Q: What does ML-r2SCAN with HSE06's shift give for amorphous phosphorus bismuth silicon lanthanum oxide (P₀.₄₇Bi₀.₂₈Si₀.₁₅La₀.₁O₂.₀₄₅) (remark: a learned potential made the glass; this method failed a lab check)?
A: The estimated Tauc gap is 4.79 eV.